Machine-learning estimates for known or invented materials (not simulated directly)

tetragonal CsLiF<sub>2</sub> (cesium lithium fluoride) (P4/nmm) by ML-hybrid DFT (HSE06) → estimated band gap 8.24 eV
tetragonal Ho<sub>5</sub>Fe<sub>4</sub>Ni<sub>17</sub>Sb<sub>2</sub> (holmium iron nickel antimonide) (I4/mcm), (101) surface by ML-DFT (r2SCAN) → work function 3.97 eV
Pt2Rh3Sn (R-3m) by ML-DFT (r2SCAN) → shear modulus 79 GPa
trigonal AgScSe<sub>2</sub>(10-10)/hexagonal K<sub>3</sub>P(0001) heterointerface by ML-r²SCAN+rVV10 with HSE06 band edges → valence offset (film less substrate) -0.73 eV
Sr6Ca3CuPd6 (R3m) by ML-DFT (r2SCAN) → shear modulus 16.4 GPa
cubic BaCaTe<sub>2</sub> (barium calcium telluride) (Pa-3), (100) surface by ML-r²SCAN+rVV10 → ionization energy 4.89 eV
TaAl<sub>3</sub> deposited on Ga<sub>2</sub>AsP(001) by ML-r²SCAN with HSE06 band edges (remark: this method failed a lab check) → electron barrier 0.85 eV
orthorhombic KNbO(SeO<sub>3</sub>)<sub>2</sub> (Cmc2<sub>1</sub>) by ML-hybrid DFT (HSE06) → estimated band gap 4.00 eV